Machine-learning estimates, not calculations

When a complex of carbon on the oxygen site and a sodium interstitial in beta-Ga2O3 in C2/m is calculated with ML-estimated HSE06, the E_B (neutral) is 0.74 eV.